Rough figures, taken from calculations and perturbed at random

crystal; symmetry; case; method; -1/-2 thermodynamic level (from VBM) [eV]
HfO2; Pca21; O monovacancy as a nearest neighbour of Si on the Hf sublattice; approximate HSE06; 5.16